Machine-learning estimates for possibly hypothetical materials (not first-principles results):

When a (012) slab of BaTa2O6 (Pnma) is calculated with ML-r2SCAN meta-GGA, the IP is 5.74 eV. We ran ML-r2SCAN meta-GGA on TeZnGe (Cmcm) and found that its ωp is 1.62 eV. We ran ML-HSE06 hybrid DFT on Sr17Si4Ge2N14 (P-1) and found that its enthalpy of formation is -0.85 eV atom⁻¹. When Rb2Pd3Se4 (Fmmm) is calculated with ML-r2SCAN meta-GGA, the average lattice thermal conductivity κL at room temperature without isotope scattering (Boltzmann transport equation, r2SCAN) is 1.31 W/(m K).